Formula	Symmetry	Method	Heat of formation [eV/atom]
La2Ag3Zn4In	P-4m2	ML-DFT-r2SCAN	-0.3
Hf₃Nb₉Si₉NiMo₁₂	No. 1	ML-DFT-r2SCAN	-0.5
AcYS₃	No. 150	ML-r2SCAN+rVV10	-2.5
IrNiKS₃	No. 11	ML-DFT-r2SCAN	-0.7